Learned estimates of DFT results (not calculations)

Within ML-r²SCAN+rVV10, amorphous Si48Fe35Ca17 oxide (remark: a learned potential made the glass) is found to have a Young's modulus of 69 GPa. Carbon at the oxygen position in Hf3GeO8 (I-42m) (in the growth that favours it most) was studied in ML-r²SCAN with HSE06 band edges (remark: further charges may be stable), where its formation energy with Fermi level in mid gap equals 4.59 eV. Within ML-r²SCAN+D3, non-crystalline Si–Sb–Te–S (26 at.% Si, 20 at.% Sb, 25 at.% Te and 29 at.% S) (remark: a learned potential made the glass) is found to have a formation energy of -0.22 eV/atom. Within ML-HSE06+SOC, the junction between InxGa1−xP (x = 0.375) and AlxGa1−xAs (x = 0.5), pseudomorphic on GaAs(001) (remark: this method failed a lab check) is found to have an electron barrier from the first layer into the second of 0.16 eV. Zn2CrNi12Se6 (C2/m) was studied in ML-r2SCAN, where its bulk modulus equals 85 GPa. BiInS3 (P2_1/m) was studied in ML-r²SCAN+rVV10, where its mean lattice thermal conductivity with one isotope of each element at 300 K by the Boltzmann equation in r2SCAN equals 1.69 W/(m K). Within ML-r2SCAN, Y2AlNi5 (R3m) is found to have a formation energy of -0.42 eV per atom. Within ML-r2SCAN, the (31-1) facet of Na2AlAuF9 (C2/c) (from the bulk band edges) is found to have an ionization energy of 8.41 eV. Ca2MnPd4Bi3 (P-4m2) was studied in ML-r2SCAN, where its plasma frequency equals 3.27 eV. Within ML-r2SCAN, Heusler LiNi2Sn is found to have a phonon-limited resistivity at 300 K of 8.5 μΩ cm. RbNi2Se3 (R-3m) was studied in ML-r2SCAN, where its electron effective mass equals 0.45 electron masses. Within ML-r2SCAN, LaCu2As2 (P4/nmm) is found to have a formation energy of -0.75 eV per atom. Within ML-r2SCAN, the (211) facet of Ba3CdTi4S12 (Im-3m) is found to have a surface energy of 0.46 J/m². Mn3Hg6Ge6Te2Se16 (Ama2) was studied in ML-r²SCAN+rVV10 (remark: without LO-TO splitting), where its highest zone-center phonon equals 278 cm⁻¹. Within ML-r²SCAN with hybrid band edges, amorphous P0.8Si0.2O1.46N0.63 on AlGaAs2 (remark: a learned potential made the glass; this method failed a lab check) is found to have an electron barrier of 2.93 eV. GaN(0001)A [P6_3mc]/CaSc2O4(001) [Pnma] was studied in ML-r²SCAN+rVV10 with HSE06 band edges, where its valence offset (film less substrate) equals 0.97 eV. Within an ML model of the study of adsorption in HSE06+D4 (starting from r²SCAN's structures), the (121) facet of YMg4Pd (Pmma) is found to have an adsorption energy of H by HSE06+D4 of -0.90 eV. the W(110)/Ti-terminated PbTiO3(100) (tetragonal perovskite type) interface was studied in ML-r²SCAN+rVV10 (remark: this method failed a lab check), where its work of separation equals 2.28 J/m². Within ML-r²SCAN+rVV10, Ca3Rh4Sr8 (Pbam) is found to have a bulk modulus of 26.9 GPa. Al3Mo/a-SiO2 was studied in ML-r2SCAN (remark: a learned potential made the glass; this method failed a lab check), where its effective work function equals 4.00 eV. Within ML-r²SCAN+rVV10, ML SnO in contact with Pd(100) is found to have a unrelaxed work of separation of 2.52 J/m². Within ML-r2SCAN, NbTcP (P6_3/mmc) is found to have a shear modulus of 98 GPa. Br3Cl (P-1) was studied in ML-r2SCAN, where its predicted band gap equals 1.90 eV. Within ML-HSE06, a native tellurium interstitial in La2H2TeSe (P-3m1) (remark: further charges may be stable) is found to have a transition level above valence band (+1/0) of 0.94 eV. Within ML-r²SCAN+rVV10 with HSE06 band edges, P42/nmc Nb4O5(100) on I-42m Cu2ZnSiTe4(001), fit 2 (remark: this method failed a lab check) is found to have an electron barrier of 0.45 eV. Sb4Se3S3 (P2_1/m) was studied in ML-HSE06, where its electronic permittivity equals 11.6. Within ML-r2SCAN, the dilute limit of Ga doping in Sn (Fd-3m) is found to have a heat of solution from its element of 0.20 eV. IrNi/a-Al2O3, with 7 O/nm² at the interface was studied in ML-r2SCAN (remark: a learned potential made the glass), where its unrelaxed work of separation equals 1.69 J/m². Within ML-r2SCAN, the (001) surface of Ta4Mo3Sb (Pmmm) is found to have an adsorption energy of H2O by r2SCAN of -0.79 eV. TaSi2 on Cd2SeTe(001) was studied in ML-r2SCAN, where its interface energy equals 1.56 J/m². the junction between Al0.125Ga0.875As0.9375P0.0625 and Ge, pseudomorphic on GaAs(110) was studied in ML-HSE06+SOC (remark: this method failed a lab check), where its hole barrier from the first layer into the second equals -0.69 eV. amorphous Zr63Ta27Y10 oxide was studied in ML-r²SCAN with HSE06's shift (remark: a learned potential made the glass; this method failed a lab check), where its predicted Tauc gap equals 4.91 eV.